Machine-learning estimates (not simulated directly)

Calculations on LaAl2In2Bi4Pd4 (space group Immm) with ML-DFT-r2SCAN yield an imaginary part of the dielectric function at 633 nm of 24.2.
With ML-DFT-r2SCAN, we obtain for orthorhombic Nb3Pd2Al9 (space group Immm, #71) an imaginary part of the dielectric function at 633 nm of 23.1.
Calculations on tetragonal Mn6Ga7Co5Ni8Pt3 (space group P-4m2, #115) with ML-DFT-r2SCAN yield an imaginary part of the dielectric function at 633 nm of 19.3.
Calculations on orthorhombic Sr2MgTi5Ge2Ir4 (space group Cmce, #64) with ML-DFT-r2SCAN yield an imaginary part of the dielectric function at 633 nm of 18.1.
With ML-DFT-r2SCAN, we obtain for orthorhombic Tb2Cu4Al (space group Ccc2, #37) an imaginary part of the dielectric function at 633 nm of 14.9.
With ML-DFT-r2SCAN, we obtain for orthorhombic SrMg3Pd2 (space group Cmcm, #63) an imaginary part of the dielectric function at 633 nm of 8.5.
With ML-DFT-r2SCAN, we obtain for rhombohedral Ca3Zn2Ag4 (space group R-3, #148) an imaginary part of the dielectric function at 633 nm of 10.0.
With ML-DFT-r2SCAN, we obtain for orthorhombic Sr6Ti2Ga18Ru (space group Pmma, #51) an imaginary part of the dielectric function at 633 nm of 24.6.
Calculations on monoclinic Ce2Pd3Mn2 (space group C2/m, #12) with ML-DFT-r2SCAN yield an imaginary part of the dielectric function at 633 nm of 17.8.
Calculations on tetragonal Ba2MgRe24Mo5Au (space group I4/mmm, #139) with ML-DFT-r2SCAN yield an imaginary part of the dielectric function at 633 nm of 29.3.
With ML-DFT-r2SCAN, we obtain for NiPd2Ag2 (space group Ibam) an imaginary part of the dielectric function at 633 nm of 17.2.
With ML-DFT-r2SCAN, we obtain for orthorhombic TiNbZnIn (space group Pmmm, #47) an imaginary part of the dielectric function at 633 nm of 16.7.
Calculations on monoclinic CaY2Bi3 (space group C2/c, #15) with ML-r2SCAN+rVV10 yield an imaginary part of the dielectric function at 633 nm of 9.9.
With ML-DFT-r2SCAN, we obtain for monoclinic Mg2InSi2 (space group C2/m, #12) an imaginary part of the dielectric function at 633 nm of 28.7.
Calculations on trigonal Ti18In2BC15 (space group P-3m1, #164) with ML-DFT-r2SCAN yield an imaginary part of the dielectric function at 633 nm of 19.4.
Calculations on RhFeAl2 (space group Cmme) with ML-DFT-r2SCAN yield an imaginary part of the dielectric function at 633 nm of 19.7.